## trigonal Ga3SbIr (P-3m1)
ML-r²SCAN results
formation energy from the elements: -0.20 eV atom⁻¹